Estimated by a model fitted to DFT

According to ML-estimated HSE06, the first-neighbour pair formed by Be at a site normally held by Hf and the Be-on-Hf substitution in Hf0.5Zr0.5O2 in hafnia's polar orthorhombic form, with Hf and Zr in alternate (001) planes (remark: shallow levels aren't counted) has a ε(0/-2) referenced to the valence band edge of 1.67 eV.